ML-HSE06 on a learned potential's paths gives interstitial Ge diffusion in BiCrGeO₅ (space group #2) (ion charge: 2, path: the easiest) a migration barrier of 0.90 eV.
ML-r²SCAN predicts that a solid solution of platinum in gold at a temperature of 400 K has a free energy of segregation to grain boundaries of -0.06 eV.
ML-r²SCAN+rVV10 with HSE06 band edges predicts that 1L bismuth oxychloride supported on niobium carbide (100) (remark: this method failed a lab check) has an electron barrier of -0.45 eV.
ML-r²SCAN predicts that BiGa(SeO₃)₃ (space group #19) has a predicted band gap of 4.17 eV.
ML-DD-r²SCANH with spin-orbit coupling gives PbCdS₂ (space group #166) a predicted band gap of 1.14 eV.
ML-r²SCAN+rVV10 gives Mg₅O₃S₂ (space group #36) a formation energy of -2.37 eV/atom.
ML-r²SCAN gives a dilute Pd solute in Nb (space group Im-3m) a heat of solution from its element of -0.89 eV.
ML-r²SCAN+rVV10 with HSE06 band edges gives Br on Se's site in InSe (space group P63/mmc) (remark: further charges may be stable) a transition level above valence band (+1/0) of 1.17 eV.
ML-r²SCAN predicts that crystalline IrNb in contact with alumina, with 4.5 interfacial O atoms per nm² (remark: a learned potential made the glass) has a unrelaxed work of separation of 2.97 J/m².
ML-HSE06 + spin-orbit coupling predicts that the In₀.₃₇₅Ga₀.₆₂₅As/Zn₀.₃₇₅Mg₀.₆₂₅Se₀.₇₅Te₀.₂₅ heterojunction (substrate: In₀.₃₁₂₅Ga₀.₆₈₇₅As₀.₉₃₇₅P₀.₀₆₂₅(001)) (remark: this method failed a lab check) has an electron barrier from the first layer into the second of 0.80 eV.
ML-HSE gives VInP₂PbO₁₀ (space group #14) an electronic permittivity of 3.50.
ML-r²SCAN+rVV10 with HSE06 band edges predicts that Pt3Sn(111) on Li-ended LiAlO2(101) (γ-LiAlO2 structure) has an electron barrier of 3.29 eV.
ML-r²SCAN+rVV10 gives amorphous SiBOxNy (Si:B = 53:47, O:N = 74:26) (remark: a learned potential made the glass) a formation energy of -2.23 eV/atom.
ML-r²SCAN gives nickel monosilicide/germanium (110) an interface energy of 1.16 J/m².
ML-HSE predicts that YGa₃O₆ (space group #13) (remark: without LO-TO splitting) has a highest zone-center phonon of 787 cm-1.
ML-r²SCAN gives NaSr4SiS4 (space group I-4) a bulk modulus of 41.2 GPa.
ML-r²SCAN+rVV10 with HSE06 band edges gives an indium nitride (112̄0)/cesium germanium iodide (112̄0) stack, fit 2 a valence offset (film less substrate) of -1.14 eV.
ML-r²SCAN gives Ba₁₈Bi₅As₂Pd₅ (space group #12) a resistivity at 300 K of 170 μΩ cm.
ML-r²SCAN predicts that Sr5Ge3 on SiGe(001) has an interface energy of 0.09 J/m².
an ML model of a dielectric-dependent hybrid + spin-orbit coupling gives the strontium titanate/K₀.₅Na₀.₅NbO₃ heterojunction (substrate: PrScO₃(001)) (remark: this method failed a lab check) a hole barrier from the first layer into the second of 0.14 eV.
ML-r²SCAN predicts that Th₃Co₂Mg₄ (space group #174) has a predicted band gap of 0.00 eV.
ML-HSE06 + spin-orbit coupling gives the In₀.₁₈₇₅Ga₀.₈₁₂₅As₀.₃₁₂₅Sb₀.₆₈₇₅/GaAs₀.₂₅Sb₀.₇₅ heterojunction (substrate: GaSb(001)) (remark: this method failed a lab check) a hole barrier from the first layer into the second of -0.05 eV.
ML-r²SCAN+rVV10 predicts that RaZrS₃ (space group #221) has a hole mass of 0.95 m_e.
ML-HSE predicts that a Se-on-Mg antisite (Se_Mg) in ordered MgTe₀.₇₅Se₀.₂₅ (space group #215) (remark: further charges may be stable) has a transition level above valence band (+1/0) of 0.73 eV.